Task: estimate the ML-r2SCAN+rVV10 on a learned potential's paths result for V_Ba migration in As12 Ba5 F4 Sr15 (#29) (ion charge: 2, path: the easiest).
Answer: migration barrier 1.1 eV

Task: estimate the ML-r2SCAN+rVV10 with HSE06 band edges result for Pm-3m HoTl(110) on P-3m1 TiS2(0001) (remark: this method failed a lab check; 4f levels left out).
Answer: electron barrier 0.2 eV

Task: estimate the ML-r2SCAN+rVV10 result for a film of hexagonal Ti2AlC(0001) on tetragonal Si3Ge(210) [diamond structure (310)] (remark: this method failed a lab check).
Answer: work of separation 3.8 J/m²

Task: estimate the ML-GGA-PBEsol result for the (311) surface plane of Lu1 O1 (#225).
Answer: work function 2.9 eV

Task: estimate the ML-r2SCAN meta-GGA result for Ge4 Ni4 Ta1 Ti3 (#42).
Answer: bulk modulus 175 GPa

Task: estimate the ML-r2SCAN+rVV10 result for SrAuScTe3 (Pnma).
Answer: mean electron mass 0.8 electron masses

Task: estimate the ML-r2SCAN meta-GGA result for Au5 Co3 In6 Nb3 Rh3 (#216).
Answer: plasma frequency 2.1 eV

Q: What does ML-r2SCAN+U give for Cu3BaMnSbO6 (C2)?
A: The energy of formation is -1.6 eV per atom.